Estimates from a network trained on simulations.

Q: What does ML-r2SCAN give for O6PtSn3 [P2_1/c, no. 14]?
A: The conduction-band effective mass is 0.47 m_0.

Q: What does ML-r2SCAN give for H12K2N6Zr [R-3c, no. 167]?
A: The conduction-band effective mass is 1.21 m_0.

Q: What does ML-r2SCAN+rVV10 give for C11H9N3O2 [P2_1, no. 4]?
A: The conduction-band effective mass is 7.5 m_0.

Q: What does ML-r2SCAN+rVV10 give for CsLaSTe [P-1, no. 2]?
A: The conduction-band effective mass is 0.79 m_0.

Task: estimate the ML-r2SCAN+U result for GeMnO12Zr4 [C2, no. 5].
Answer: conduction-band effective mass 8.6 m_0

Task: estimate the ML-r2SCAN result for GaO8TaTi2 [P2_1/m, no. 11].
Answer: conduction-band effective mass 2.8 m_0

Task: estimate the ML-r2SCAN+rVV10 result for PdGa2Se4 [R-3c].
Answer: conduction-band effective mass 0.74 m_0

Q: What does ML-r2SCAN+U give for BFeNi6O27Pd9 [P-1, no. 2]?
A: The conduction-band effective mass is 3.1 m_0.

Task: estimate the ML-r2SCAN+U result for Fe7Fr2O21Rb21 [P1, no. 1].
Answer: conduction-band effective mass 0.87 m_0

Task: estimate the ML-r2SCAN+rVV10 result for Cl4P4S3Se [F-43m, no. 216].
Answer: conduction-band effective mass 1.26 m_0

Q: What does ML-r2SCAN give for BCsH3N [C2/c, no. 15]?
A: The conduction-band effective mass is 0.77 m_0.

Task: estimate the ML-r2SCAN+rVV10 result for Ga7Se10 [P2_1/c, no. 14].
Answer: conduction-band effective mass 0.66 m_0

Q: What does ML-r2SCAN+rVV10 give for AsCe3S3Te3 [R3m, no. 160]?
A: The conduction-band effective mass is 2.24 m_0.

Q: What does ML-r2SCAN give for Cu3InO16P4 [Pm, no. 6]?
A: The conduction-band effective mass is 2.27 m_0.

Q: What does ML-r2SCAN+rVV10 give for La3N13Se12Te3 [R3, no. 146]?
A: The conduction-band effective mass is 1.51 m_0.

Q: What does ML-HSE06 with spin-orbit coupling where it matters, over all directions give for ordered Hg0.25Zn0.75O [Pmn2_1, no. 31]?
A: The conduction-band effective mass is 0.142 m_0.